Surrogate-model predictions.

At the ML-r2SCAN level, trigonal CaC3F (space group No. 164) shows a shear modulus μ of 77 GPa.
According to ML-HSE06 + spin-orbit coupling, In0.5Al0.1875Ga0.3125As0.375P0.625/InP (substrate: GaSb(001)) (remark: this method failed a lab check) has a valence band lineup (In0.5Al0.1875Ga0.3125As0.375P0.625 measured from InP) of 0.2 eV.